Estimated by a model fitted to DFT

{"compound": "Fm-3m Ni(110) on P21/m TaSe3(001)", "method": "estimated r²SCAN+rVV10", "ideal work of separation (W_sep) [J/m2]": 2.39}